Surrogate-model predictions

[ML-HSE06] 4H-SiC, N_Si-Zr_C pair: energy gain upon N_Si(-1) + Zr_C(0) → N_Si–Zr_C(-1) = 2.49 eV
[ML-HSE06] CuAu-I ordered InGaAs2, Ge on Ga's site next to Hf on In's site, an ordered alloy: binding energy with pair and constituents neutral = -0.26 eV
[ML-estimated HSE06] diamond cubic Si (Fd-3m), As_Si-Fe_i complex: pair binding energy for a Fermi level at the valence band's top = -0.45 eV
[ML-predicted HSE06] monoclinic ZrO2, F on O's site next to Zn on Zr's site: energy gain upon F_O(+1) + Zn_Zr(-2) → F_O–Zn_Zr(-1) = 0.91 eV
[surrogate HSE06] monoclinic HfO2, Hf_O-O_i pair: complex binding energy, Hf_O(+6) + O_i(0) → Hf_O–O_i(+6) = 1.81 eV
[ML-predicted HSE06] zinc-blende GaAs, B_Ga substitution paired with an iron atom at an interstitial site: binding energy (positive if they attract) (between neutral defects) = 0.12 eV
[surrogate HSE06] c-BN, Mn_i defect and a single B vacancy side by side: binding energy (positive if they attract) (v_B(-1) + Mn_i(+2) → v_B–Mn_i(+1)) = 6.23 eV
[ML-estimated HSE06] wurtzite ZnO (P63mc), nearest-neighbor pair of a V_O vacancy and a Ge atom occupying a Zn site: binding energy in the neutral charge state = 0.21 eV